Surrogate-model predictions

compound & functional & remark & work per unit area to separate the interface into two free surfaces [J/m²] \\
\hline
cubic ZnAl$_2$O$_4$ (100)/cubic KNiF$_3$ (100) & ML-r2SCAN+rVV10 & - & 1.61 \\
fcc Cu (110)/tetragonal AlInP$_2$ (112) [zincblende (110)] & ML-r2SCAN+rVV10 & this method failed a lab check: work of separation & 1.87 \\
1T-PdTe$_2$ (0001)/fcc Pb (111) & ML-r2SCAN+rVV10 & - & 0.89 \\
hexagonal MoC (10$\bar{1}$0)/trigonal Ni$_2$In$_3$ (01$\bar{1}$1) & ML-r2SCAN+rVV10 & - & 2.65 \\